Output of a DFT surrogate for materials that may not exist

When Cs₄NpSe₄ (space group C2/m, No. 12) is calculated with ML-r2SCAN+rVV10, the estimated Eg^SOC is 0.86 eV. When Rb3HgMn2Cl9 (space group P-3m1) is calculated with ML-r2SCAN+U+rVV10, the estimated Eg^SOC is 1.70 eV.